Approximate values from a learned model for possibly hypothetical materials (not calculations).

Task: estimate the ML-r²SCAN+rVV10 result for Zn(0001) on CaWO4(112) (scheelite structure) (remark: this method failed a lab check).
Answer: ideal work of separation (W<sub>sep</sub>) 0.41 J/m^2

Q: What does ML-r²SCAN+rVV10 give for Sc<sub>2</sub>Te<sub>2</sub>Se (C2/c)?
A: The electron effective mass m* is 0.60 m_0.

Q: What does ML-r²SCAN+rVV10 with HSE06 band edges give for NiAl(110) bonded to LiCl(001)?
A: The Schottky barrier to the conduction band is 4.51 eV.

Task: estimate the ML-r²SCAN+U result for a neutral O vacancy in Mg5Ba3Nb4O18 (P3) (O-rich).
Answer: E<sub>form</sub> 5.91 eV

Q: What does ML-r2SCAN meta-GGA give for a dilute solid solution of selenium in titanium (I-43m)?
A: The solution energy E<sub>sol</sub> (elemental solute reference) is -1.36 eV.

Q: What does ML-r2SCAN meta-GGA give for Nb<sub>2</sub>PtC (R-3m)?
A: The formation energy from the elements is -0.61 eV atom⁻¹.

Q: What does ML-r²SCAN+rVV10 with HSE06 band edges give for Re(0001) bonded to Y<sub>2</sub>O<sub>3</sub>(110)?
A: The Schottky barrier to the conduction band is 2.15 eV.

Q: What does ML-r²SCAN, from the Fermi surface give for MgNi2Ge (P63/mmc)?
A: The ⟨ħω_p⟩ is 5.85 eV.

Task: estimate the ML-r2SCAN meta-GGA result for Fe6B2Sb (P42/mcm).
Answer: unscreened plasma frequency 3.36 eV

Task: estimate the ML-r2SCAN meta-GGA result for Sc<sub>24</sub>Co<sub>5</sub>Cu<sub>4</sub>Rh<sub>15</sub> (Immm).
Answer: unscreened plasma frequency 3.20 eV

Q: What does ML-HSE06 hybrid DFT give for AgZnAuGeS4 (I-4)?
A: The estimated energy band gap is 1.55 eV.

Task: estimate the ML-r2SCAN meta-GGA result for Sc<sub>5</sub>NiPd<sub>4</sub> (P4/mmm).
Answer: unscreened plasma frequency 6.01 eV